Within ML-r²SCAN+U, Gd2MgMnO6 (P21/c) is found to have an electron band mass of 4.1 m_e.